Predictions of a model fitted to DFT for known or invented materials:

According to ML-DFT-r2SCAN, ZrPtZn (P-62m) has a colour CIELAB (L*) of 79.9.

At the ML-DFT-r2SCAN level, Hf4ZnN (P2/m) shows a colour CIELAB (L*) of 76.2.

At the ML-DFT-r2SCAN level, Pd3Au5 (P-6m2) shows a colour CIELAB (L*) of 80.4.

At the ML-DFT-r2SCAN level, TaGa2Si (I4/mmm) shows a colour CIELAB (L*) of 78.8.

At the ML-DFT-r2SCAN level, Ac4CeN5 (C2/m) shows a colour CIELAB (L*) of 56.0.

According to ML-DFT-r2SCAN, Sc2GaAl (P4/mmm) has a colour CIELAB (L*) of 81.4.

At the ML-DFT-r2SCAN level, Ca2Ag5Zn2 (P4/mmm) shows a colour CIELAB (L*) of 92.2.

At the ML-DFT-r2SCAN level, MnCo2Al5 (P4/mmm) shows a colour CIELAB (L*) of 75.1.

At the ML-DFT-r2SCAN level, ReNiSi2 (P4/mmm) shows a colour CIELAB (L*) of 73.9.

According to ML-DFT-r2SCAN, SrGaTi3 (I4mm) has a colour CIELAB (L*) of 77.4.

According to ML-DFT-r2SCAN, YNiMn11 (C2/m) has a colour CIELAB (L*) of 76.5.

According to ML-DFT-r2SCAN, TiFe3Ga2C2 (P2/m) has a colour CIELAB (L*) of 76.3.

At the ML-DFT-r2SCAN level, SrGe2LaAu4 (R-3m) shows a colour CIELAB (L*) of 77.5.

According to ML-DFT-r2SCAN, PdSnSi (F-43m) has a colour CIELAB (L*) of 80.5.

At the ML-DFT-r2SCAN level, Hf4Rh7Si6 (Im-3m) shows a colour CIELAB (L*) of 77.6.

At the ML-DFT-r2SCAN level, PdIn2 (C2/m) shows a colour CIELAB (L*) of 85.5.